Within ML-r2SCAN, the (10-11) face of trigonal NdCr2N3 [P-3m1] is found to have a work function of 3.0 eV.
The (011) surface of ScRhB2 [Pmmm] was studied in ML-r2SCAN, where its work function equals 3.4 eV.
The (001) face of orthorhombic Lu3Cu3Ga8 [Immm] was studied in ML-r2SCAN, where its work function equals 3.9 eV.
Within ML-r2SCAN, the (010) surface of HfVCo [Imma] is found to have a work function of 4.0 eV.
The (11-22) face of hexagonal TiBe2 [P6/mmm] was studied in ML-r²SCAN+rVV10, where its work function equals 4.1 eV.
The (011) surface of ScZr2Ni4Ge4 [Immm] was studied in ML-r2SCAN, where its work function equals 3.8 eV.
Within ML-r2SCAN, the (111) face of tetragonal MgZr2In2 [P4/mbm] is found to have a work function of 4.1 eV.
The (111) face of orthorhombic YSc4Ti8In2S21 [Pmm2] was studied in ML-r2SCAN, where its work function equals 4.6 eV.
Within ML-r2SCAN, the (201) face of orthorhombic ZrIrP [Pnma] is found to have a work function of 3.9 eV.
Within ML-PBEsol, the (10-2) face of monoclinic Y2NiAg [P21/m] is found to have a work function of 3.2 eV.
Within ML-r2SCAN, the (101) face of monoclinic YZrTaN3 [P21/m] is found to have a work function of 2.8 eV.
Within ML-r2SCAN, the (010) face of orthorhombic Ca4Ga3Ge [Pmm2] is found to have a work function of 2.7 eV.
Within ML-r2SCAN, the (10-13) face of hexagonal Sc2ZrZn6 [P6/mmm] is found to have a work function of 3.8 eV.
The (010) face of orthorhombic WAl15C8 [P2221] was studied in ML-r2SCAN, where its work function equals 3.8 eV.
Within ML-r2SCAN, the (101) face of tetragonal Ti2Nb7Al8Co7 [P4/mmm] is found to have a work function of 4.2 eV.
Within ML-r2SCAN, the (110) surface of In2Ga2GePt [Fm-3m] is found to have a work function of 4.3 eV.